Output of a DFT surrogate for materials that may not exist

Within ML-r²SCAN+rVV10, a SrMn2AsP(101) slab in No. 107 is found to have an ionization potential (IP) of 4.31 eV.
Within ML-DFT (r2SCAN), a CsRaBiTeO6(110) slab in No. 216 is found to have an ionization potential (IP) of 5.49 eV.
Within ML-DFT (r2SCAN), an AlCoF6(01-12) slab in No. 148 is found to have an ionization potential (IP) of 9.53 eV.
The (130) surface of Bi2S2Se in Imm2 was studied in ML-r²SCAN+rVV10, where its ionization potential (IP) equals 5.39 eV.
Within ML-r²SCAN+U, a Co2TaAu3O6(010) slab in No. 12 is found to have an ionization potential (IP) of 5.03 eV.
The (11-20) surface of BaSr4O5 in R3m was studied in ML-DFT (r2SCAN), where its ionization potential (IP) equals 3.42 eV.
a Fr6Gd3SbBr18(010) slab in No. 2 was studied in ML-DFT (r2SCAN), where its ionization potential (IP) equals 5.87 eV.
Within ML-r²SCAN+rVV10, a BaSrLaAgTe3Se2(010) slab in No. 2 is found to have an ionization potential (IP) of 4.14 eV.
Within ML-DFT-PBEsol, the (001) surface of Sr2Pb(VO4)2 in P21 is found to have an ionization potential (IP) of 5.95 eV.
Within ML-DFT (r2SCAN), a (010)-oriented surface of AlO(NO3) in No. 29 is found to have an ionization potential (IP) of 8.36 eV.
a Na3LaSb2(0001) slab in No. 164 was studied in ML-DFT (r2SCAN), where its ionization potential (IP) equals 2.76 eV.
a Hg3O2(22-1) slab in No. 9 was studied in ML-DFT (r2SCAN), where its ionization potential (IP) equals 5.84 eV.
a K6Be8O11(001) slab in No. 2 was studied in ML-DFT (r2SCAN), where its ionization potential (IP) equals 3.36 eV.
Within ML-DFT (r2SCAN), the (10-1) surface of SiWO4 in P2/c is found to have an ionization potential (IP) of 5.31 eV.
Within ML-DFT (r2SCAN), the (110) surface of Er2O2Te in C2/c (remark: 4f levels left out) is found to have an ionization potential (IP) of 4.99 eV.
Within ML-r²SCAN+rVV10, a Ba2CdS3(01-12) slab in No. 164 is found to have an ionization potential (IP) of 4.58 eV.
Within ML-DFT (r2SCAN), the (03-32) surface of NaCaAlF6 in P321 is found to have an ionization potential (IP) of 8.55 eV.
Within ML-DFT (r2SCAN), a Li2BeZnSb2(110) slab in No. 216 is found to have an ionization potential (IP) of 3.99 eV.
a CuTi2N3(010) slab in No. 9 was studied in ML-DFT (r2SCAN), where its ionization potential (IP) equals 4.34 eV.
a Sr6Zn2NiO9(10-16) slab in No. 164 was studied in ML-DFT (r2SCAN), where its ionization potential (IP) equals 3.35 eV.
Within ML-r²SCAN+rVV10, a ZnGeN2(100) slab in No. 62 is found to have an ionization potential (IP) of 5.54 eV.
The (100) surface of GeLa2S4 in I-42d was studied in ML-r²SCAN+rVV10, where its ionization potential (IP) equals 4.85 eV.
a ZnIn3AsTe4(001) slab in No. 1 was studied in ML-r²SCAN+rVV10, where its ionization potential (IP) equals 5.34 eV.
Within ML-r²SCAN+rVV10, the (001) surface of Ca2SF2 in I4/mmm is found to have an ionization potential (IP) of 6.57 eV.
Within ML-DFT (r2SCAN), a B1 BeO(100) slab is found to have an ionization potential (IP) of 6.78 eV.
Within ML-r²SCAN+rVV10, a Cd3CoS4(0001) slab in No. 194 is found to have an ionization potential (IP) of 5.52 eV.
Within ML-DFT (r2SCAN), a NaSrMgAgF6(112) slab in No. 8 is found to have an ionization potential (IP) of 6.13 eV.
a Na2Pb3US6(001) slab in No. 12 was studied in ML-r²SCAN+rVV10, where its ionization potential (IP) equals 3.74 eV.
Within ML-r²SCAN+rVV10, a Sr7V4O17(01-12) slab in No. 166 is found to have an ionization potential (IP) of 5.83 eV.
The (10-11) surface of LaAgSnPbO6 in R32 was studied in ML-DFT (r2SCAN), where its ionization potential (IP) equals 5.49 eV.
a NaF(110) slab in No. 216 was studied in ML-r²SCAN+rVV10, where its ionization potential (IP) equals 7.24 eV.
The (010) surface of Ca2Ga2Te5 in Ima2 was studied in ML-DFT (r2SCAN), where its ionization potential (IP) equals 5.32 eV.